Machine-learning estimates, not calculations

Crystal  Space group  System  Theory  Binding energy (Fermi level at mid-gap) [eV]
C  Fd-3m  B on C's site next to Co on C's site  surrogate HSE06  0.42